# Values estimated by a neural network

[ML-r2SCAN+rVV10 with HSE06 band edges] Ba4As2O(001) [I4/mmm] with a CsAgO(110) [I4/m] overlayer: valence band offset Ev(CsAgO) − Ev(Ba4As2O) = -2.17 eV
[an ML model of a dielectric-dependent hybrid with spin–orbit coupling] LaYO3/SrSnO3, pseudomorphic on PrScO3(001) (remark: this method failed a lab check): conduction band offset Ec(SrSnO3) − Ec(LaYO3) = -3.31 eV
[ML-HSE06 with spin–orbit coupling] GaAsSb (Sb fraction 0.125)/AlGaAs (Al fraction 0.9375), pseudomorphic on GaP0.5625Sb0.4375(001) (remark: this method failed a lab check): conduction band offset Ec(Al0.9375Ga0.0625As) − Ec(GaAs0.875Sb0.125) = 0.26 eV
[ML-r2SCAN+U+rVV10] Co7 F14 S24 Si12 [P-3, trigonal]: E_f = -1.49 eV per atom
[ML-r2SCAN+rVV10 with HSE06 band edges] CdS(111)A [F-43m] covered by CoSi2(111) [Fm-3m], lattice match 2 (remark: this method failed a lab check): Ec − EF at the interface = 0.48 eV
[ML-r2SCAN+rVV10 with HSE06 band edges] RbSmSe2(0001) [R-3m] with a CsCl(110) [Pm-3m] overlayer (remark: 4f levels left out): valence band offset Ev(CsCl) − Ev(RbSmSe2) = -3.07 eV
[ML-r2SCAN+rVV10 with HSE06 band edges] BaTiO3(100) [P4mm] with a Ba2ZnN2(001) [I4/mmm] overlayer: valence band offset Ev(Ba2ZnN2) − Ev(BaTiO3) = 1.42 eV
[ML-r2SCANh] H17C20O6 [P-1, triclinic]: ion-clamped dielectric constant = 2.95
[ML-HSE] As4 Ge5 Nb2 Te8 [P-3m1, trigonal]: predicted electronic band gap = 0.00 eV
[an ML model of a dielectric-dependent hybrid with spin–orbit coupling] β-(Al0.375Ga0.625)2O3/β-AlIn0.5Ga0.5O3, pseudomorphic on β-Ga2O3(010) (remark: this method failed a lab check): valence band offset Ev(β-Al0.75Ga1.25O3) − Ev(β-AlIn0.5Ga0.5O3) = 0.07 eV
[ML-r2SCAN+rVV10] amorphous Ge41Se49Te10 (remark: a learned potential made the glass): elastic modulus = 22.9 GPa
[ML-r2SCAN+rVV10] TaSe2Cl2 bilayer (remark: this method failed a lab check): work of separation = 0.234 J/m2